Predictions of a model fitted to DFT for real and hypothetical materials (not calculations)

Within ML-hybrid DFT (HSE06), the (001) facet of tetragonal Ag<sub>2</sub>CdGeSe<sub>4</sub> (No. 121) (from the bulk band edges) is found to have an ionization energy of 5.42 eV.